A fitted model's guesses for possibly hypothetical materials (not calculations)

We ran ML-HSE on a (101)-oriented orthorhombic Ba₂SrWN₄ surface [Fddd] (from the bulk band edges) and found that its ionization potential is 2.4 eV. When the (110) surface of Ag3InHfO5 [Cmc21] (from the bulk band edges) is calculated with ML-HSE, the ionization potential is 6.2 eV.